Machine-learning estimates, not calculations

compound, theory, remark, work of separation [J/m²]
MoP (10-10) on Ti3AlN (100), ML-r²SCAN+rVV10, -, 3.2
TiAlN2 (001) [rock salt (100)] on Cr2AlC (0001), ML-r²SCAN+rVV10, -, 3.39
Cu3Al (100) on Ta (100), ML-r²SCAN+rVV10, -, 3.59
interface between Al (111) and polar orthorhombic hafnia-structured ZrO2 (100), ML-r²SCAN+rVV10, this method failed a lab check: a work of adhesion's change between two substrates, 1.26